These calculated values have been blurred a little, so none is exact.

The approximate r²SCAN value of the segregation energy per defect for a Σ13(320) Mo grain boundary with S substituted at both the loose and tight sites is about -2.5 eV.
For a Σ5(310) grain boundary in Mo with C in hole 1, the approximate r2SCAN (VASP, on a learned potential's structure, mesh ang: 32) segregation energy per defect is about -2.22 eV.
Here the segregation energy per defect for a Σ13(134) grain boundary in Mo with a vacancy at the tight site in a 2-fold supercell is given by approximate r²SCAN as about -0.23 eV.
As for a Σ13(510) grain boundary in molybdenum with sulfur replacing the host atom at the compressed site, the segregation energy per defect with approximate r²SCAN comes out at about -1.6 eV.
The approximate r2SCAN (Ansatz, on a learned potential's structure, mesh ang: 32) value of the segregation energy per defect for a Σ17(410) grain boundary in Cu with S in hole 1 and O for its roomy atom is -1.1 eV.
For a Σ5(310) grain boundary in Mo with N in hole 1 and O in hole 2 and C for its tight atom, the approximate r²SCAN segregation energy per defect is about -1.75 eV.
Note on a Σ5(210) GB in Mo with interstitial C at site 3: segregation energy per defect with approximate r2SCAN (VASP, on a learned potential's structure, mesh ang: 32) is about -2.31 eV.
Q: What is the approximate r2SCAN (Ansatz, on a learned potential's structure, coarse mesh) segregation energy per defect for the Ru (10-15) GB with C at interstitial site 2 and with C and S at the large- and small-volume substitutional sites respectively? A: about -0.75 eV.
For a Σ19(331) Rh grain boundary with H at interstitial site 2 and Si at the tight substitutional site, the segregation energy per defect at the approximate r2SCAN (Ansatz, on a learned potential's structure, coarse mesh) level of theory is about -0.53 eV.
The approximate r²SCAN result for the segregation energy per defect of a Σ7(123) grain boundary in Mo with S in hole 2 is about -2.67 eV.
What does approximate LDA (VASP, on a learned potential's structure, mesh ang: 32) give for the segregation energy per defect of a Σ5(310) GB in Mo with interstitial O at site 3? -2.4 eV.
Q: What is the approximate r²SCAN segregation energy per defect for a Σ5(210) GB in Co with interstitial O at site 1? A: about -0.97 eV.
Q: What is the approximate r²SCAN segregation energy per defect for a (10-13) grain boundary in ruthenium with sulfur replacing the host atom at the compressed site? A: about -0.56 eV.
The entry for a Σ3(111) grain boundary in Mo with N for its roomy atom, in a 2-fold cell records the approximate r2SCAN (Ansatz, on a learned potential's structure, mesh ang: 32) segregation energy per defect as -1.0 eV.
For the S-doped Cu Σ27(115) grain boundary (open substitutional site), the segregation energy per defect at the approximate r2SCAN (VASP, on a learned potential's structure, cutoff ev: 450, mesh ang: 32) level of theory is -0.77 eV.
Approximate r2SCAN (VASP, on a learned potential's structure, coarse mesh, spin orbit: True) predicts the segregation energy per defect for a Σ11(332) grain boundary in Ir with Cl for its roomy atom and Cl for its tight atom to be about -2.43 eV.
For reference, the approximate LDA (VASP, on a learned potential's structure, mesh ang: 32) segregation energy per defect for a Σ9(114) grain boundary in Mo, second form, with its roomy atom taken out and its tight atom taken out is about -3.12 eV.
